Estimated by a model fitted to DFT

formula & symmetry & case & theory & result \\
\hline
cubic MgO & Fm-3m, no. 225 & Sn–Na defect pair (Sn(Mg)–Na(Mg)) & ML-predicted HSE06 & E_b for Na(Mg)^1- + Sn(Mg)^0 → (Na(Mg)–Sn(Mg))^1- (> 0 is attractive) 0.1 eV \\
wurtzite AlN & P6_3mc, no. 186 & Na–C defect pair (Na(Al)–C(N)) & ML-HSE06 & E_b for C(N)^0 + Na(Al)^1- → (C(N)–Na(Al))^1- (> 0 is attractive) 1.2 eV \\